Q: What does ML-r2SCAN+rVV10 give for Pb(001) in contact with HfSi(210) (remark: this method failed a lab check)?
A: The interfacial work of separation is 1.26 J/m^2.